# Machine-learning estimates

When amorphous HfO2-ZrO2-SiO2-Al2O3 (molar ratio 57.3:22.9:15.6:4.2) is calculated with ML-r2SCAN+rVV10 (remark: a learned potential made the glass), the density is 7.11 g/cm³.